Estimates, from a fitted model

Columns: ML-estimated electron affinity EA [eV]; ML-estimated forbidden gap [eV]; ML-estimated static dielectric constant; ML-estimated characteristic Debye temperature [K]
NaSr₂CI₃N₂ (Fd3̄m) 1.61, 3.79, 8.6, 169
SnH₆NCl₃O 2.80, 3.80, 9.7, 221
NaS₂H₂C₂N₂Cl (P2₁2₁2₁) 2.55, 4.18, 5.4, 230
RbSnBr3 3.34, 2.20, 22.1, 135
CaAg₂C₄N₄O₄ 2.32, 4.10, 7.4, 223
MgGeSb₂ 4.07, 0.88, 14.3, 233
CH₆NTiCl₃ 3.84, 2.65, 5.5, 253
H₅SnCCl₃N₂ 3.41, 3.42, 7.1, 200
Rb₂Ga₂S₅ 2.35, 3.04, 8.0, 205
ordered Zn₀.₅Cd₀.₅Ge₂N₂O₂ 4.28, 3.24, 8.8, 441
Cs₂AgBr₀.₀₅I₂.₉₅ (Pnma) 1.43, 3.71, 6.3, 97.3
Cr₀.₆₇Se₁.₂S₀.₈ 4.55, 0.86, 11.7, 246
K₂In₂SiTe₆ 3.50, 1.65, 10.4, 137
Rb₂BaSnO₄ (P3₁) 0.88, 3.84, 10.6, 258
WSeO4 4.65, 3.15, 15.7, 268
K₂BaGeSe₄ 2.99, 2.77, 9.4, 183
Zn₁.₇₈Sn₀.₂₂N₂ 3.85, 1.66, 13.5, 478